Machine-learning estimates for real and hypothetical materials (not simulated directly).

Calculations on V3Zr on amorphous HfO2 with ML-DFT (r2SCAN) (remark: a learned potential made the glass; this method failed a lab check) yield an effective work function of 3.57 eV.

With ML-DFT (r2SCAN), we obtain for largely disordered CdV on a ZrO$_2$ substrate, with 7 interfacial O atoms per nm² (remark: a learned potential made the glass; this method failed a lab check) an effective work function of 4.12 eV.

Calculations on Sb$_3$Zr on an Al$_2$O$_3$ substrate with ML-DFT (r2SCAN) (remark: a learned potential made the glass; this method failed a lab check) yield an effective work function of 4.51 eV.

Calculations on CuTi on a HfO$_2$ substrate, with 2 interfacial O atoms per nm² with ML-DFT (r2SCAN) (remark: a learned potential made the glass; this method failed a lab check) yield an effective work function of 3.74 eV.

With ML-DFT (r2SCAN), we obtain for Zr3Pd on amorphous Al2O3 (remark: a learned potential made the glass; this method failed a lab check) an effective work function of 3.73 eV.

Calculations on crystalline TaAlC$_2$ on an Al$_2$O$_3$ substrate with ML-DFT (r2SCAN) (remark: a learned potential made the glass; this method failed a lab check) yield an effective work function of 4.31 eV.

With ML-DFT (r2SCAN), we obtain for Ti3Pt on amorphous Al2O3 with 4.5 O/nm² between them (remark: a learned potential made the glass; this method failed a lab check) an effective work function of 3.90 eV.

Calculations on largely disordered Zn$_3$W on a HfO$_2$ substrate, with 4.5 interfacial O atoms per nm² with ML-DFT (r2SCAN) (remark: a learned potential made the glass; this method failed a lab check) yield an effective work function of 4.44 eV.